Neural-network predictions for possibly hypothetical materials (not calculations)

When C on P's site in BP (F-43m) is calculated with an ML model of the study of a defect (r2SCAN, against HSE06's band edges) (remark: further charges may be stable), the defect formation energy E_f (EF at midgap, most favorable chemical potentials) is 1.5 eV.

When the (10-11) surface of Ag3As2CsK2 (R-3m) is calculated with ML-r2SCAN+rVV10, the ionization potential is 2.7 eV.